Surrogate-model predictions

{"formula": "SnO2", "sg": "P42/mnm", "case": "Ga migration by the interstitial mechanism, rutile, charge +1", "xc": "estimated DFT-HSE06", "migration barrier [eV]": 0.43}
{"formula": "boron nitride (BN)", "sg": "F-43m", "case": "defect pair of beryllium on the boron site and silicon on the nitrogen site (Be(B)–Si(N))", "xc": "estimated DFT-HSE06", "remark": "shallow levels aren't counted", "transition level above valence band (0/-1) [eV]": 2.59}
{"formula": "elemental silicon (Si)", "sg": "Fd-3m", "case": "diffusion of silicon-site scandium via silicon vacancies, diamond-cubic, singly positive", "xc": "ML-DFT-HSE06", "migration barrier [eV]": 2.08}
{"formula": "cadmium(II) telluride (CdTe)", "sg": "F-43m", "case": "diffusion of tellurium-site fluorine via tellurium vacancies, zinc-blende, singly positive", "xc": "ML-estimated DFT-r2SCAN", "migration barrier [eV]": 1.54}
{"formula": "ordered Hf0.5Zr0.5O2", "sg": "Pc", "case": "defect pair of manganese on the hafnium site and tungsten on the zirconium site (Mn(Hf)–W(Zr)), alloy with ordered site occupancy", "xc": "ML-estimated DFT-HSE06", "remark": "shallow levels aren't counted", "transition level below conduction band (+2/+1) [eV]": 4.05}
{"formula": "HfO2", "sg": "Pca21", "case": "B on Hf's site next to a vacancy of Hf", "xc": "surrogate DFT-HSE06", "binding energy (positive if they attract) (B_Hf(0) + v_Hf(0) → B_Hf–v_Hf(0)) [eV]": 1.37}
{"formula": "zinc-blende gallium monoarsenide", "sg": "F-43m", "case": "defect pair of chlorine on the arsenic site and a native gallium interstitial (Cl(As)–Ga(i))", "xc": "ML-predicted DFT-HSE06", "remark": "shallow levels aren't counted", "transition level above valence band (0/-1) [eV]": 1.33}
{"formula": "α-gallium mononitride", "case": "defect pair of magnesium on the gallium site and nickel on the gallium site (Mg(Ga)–Ni(Ga))", "xc": "ML-DFT-HSE06", "binding energy (positive if they attract) (Fermi level at the conduction band's bottom) [eV]": -0.43}
{"formula": "cubic BAs", "sg": "F-43m", "case": "O on As's site next to interstitial O", "xc": "surrogate DFT-HSE06", "remark": "shallow levels aren't counted", "transition level above valence band (0/-1) [eV]": 1.28}
{"formula": "β-trisilicon tetranitride", "case": "defect pair of arsenic on the silicon site and rhenium on the silicon site (As(Si)–Re(Si))", "xc": "ML-predicted DFT-HSE06", "binding energy (positive if they attract) (As_Si(-1) + Re_Si(0) → As_Si–Re_Si(-1)) [eV]": 0.79}
{"formula": "aluminium oxide (Al2O3)", "sg": "C2/m", "case": "tantalum hopping between interstitial positions, θ-phase, singly positive", "xc": "ML-estimated DFT-r2SCAN", "migration barrier [eV]": 0.95}
{"formula": "zirconium oxide (ZrO2)", "sg": "P4_2/nmc", "case": "beryllium hopping between interstitial positions, tetragonal, doubly positive", "xc": "estimated DFT-r2SCAN", "migration barrier [eV]": 1.12}
{"formula": "beta-gallia", "sg": "C2/m", "case": "defect pair of manganese on the gallium site and nitrogen on the oxygen site (Mn(Ga)–N(O))", "xc": "ML-predicted DFT-HSE06", "binding energy (positive if they attract) (Mn_Ga(0) + N_O(0) → Mn_Ga–N_O(0)) [eV]": 0.17}
{"formula": "molybdenite (molybdenum(IV) sulfide)", "sg": "P6_3/mmc", "case": "defect pair of gallium on the molybdenum site and niobium on the molybdenum site (Ga(Mo)–Nb(Mo))", "xc": "ML-DFT-HSE06", "remark": "shallow levels aren't counted", "transition level above valence band (-2/-3) [eV]": 0.96}
{"formula": "germanium oxide (GeO2)", "sg": "P3_121", "case": "phosphorus hopping between interstitial positions, α-quartz, singly positive", "xc": "estimated DFT-HSE06", "migration barrier [eV]": 1.32}
{"formula": "magnesium monoxide (MgO)", "sg": "Fm-3m", "case": "defect pair of potassium on the magnesium site and lithium on the magnesium site (K(Mg)–Li(Mg))", "xc": "surrogate DFT-HSE06", "remark": "shallow levels aren't counted", "transition level above valence band (+1/0) [eV]": 0.4}
{"formula": "antiferrodistortive strontium titanium oxide", "case": "defect pair of arsenic on the strontium site and magnesium on the strontium site (As(Sr)–Mg(Sr))", "xc": "ML-estimated DFT-HSE06", "binding energy (positive if they attract) (As_Sr(-3) + Mg_Sr(0) → As_Sr–Mg_Sr(-3)) [eV]": 0.12}
{"formula": "wurtzite aluminium nitride", "case": "defect pair of indium on the aluminum site and silicon on the aluminum site (In(Al)–Si(Al))", "xc": "estimated DFT-HSE06", "binding energy (positive if they attract) (Fermi level at mid-gap) [eV]": 0.07}
{"formula": "diamond (carbon)", "case": "defect pair of tin on a lattice site and an interstitial chromium atom (Sn(C)–Cr(i))", "xc": "surrogate DFT-HSE06", "remark": "shallow levels aren't counted", "transition level above valence band (0/-1) [eV]": 4.54}
{"formula": "CuAu-I ordered In0.5Ga0.5As", "case": "defect pair of beryllium on the indium site and strontium on the indium site (Be(In)–Sr(In)), alloy with ordered site occupancy", "xc": "estimated DFT-HSE06", "remark": "shallow levels aren't counted", "transition level above valence band (0/-1) [eV]": 0.09}
{"formula": "cuprite dicopper oxide", "case": "defect pair of silicon on the oxygen site and zinc on the copper site (Si(O)–Zn(Cu))", "xc": "ML-DFT-HSE06", "binding energy (positive if they attract) (between neutral defects) [eV]": 0.41}
{"formula": "cubic indium sesquioxide", "case": "defect pair of a vacant indium site and a vacant indium site (Vac(In)–Vac(In))", "xc": "surrogate DFT-HSE06", "binding energy (positive if they attract) (Fermi level at the conduction band's bottom) [eV]": -0.53}
{"formula": "SiC", "sg": "F-43m", "case": "N migration by the interstitial mechanism, 3C, charge +3", "xc": "ML-predicted DFT-r2SCAN", "migration barrier [eV]": 2.5}
{"formula": "titanium(IV) oxide (TiO2)", "sg": "P4_2/mnm", "case": "diffusion of titanium-site beryllium via titanium vacancies, rutile, net charge -6", "xc": "surrogate DFT-r2SCAN", "migration barrier [eV]": 1.42}